Estimates, from a fitted model

Columns: ML-estimated shear modulus [GPa]; ML-estimated thermal conductivity [W m⁻¹ K⁻¹]; ML-estimated Debye temperature θ_D [kelvin]
YMoRb4, 3.03, 4.34, 93.9
ZnPd5Se (space group P4/mmm), 48.3, 25.3, 275
Hf4CoB3, 133, 27.3, 425
FeMo2, 94, 15.1, 426
BaNd2Fe2O7, 71, 3.58, 433
Si0.95Al0.05O1.984H0.019, 46.5, 5.7, 621
Zr4Co8SbP6, 97, 5.3, 468
AlFeCl5 (space group Immm), 9.9, 1.31, 216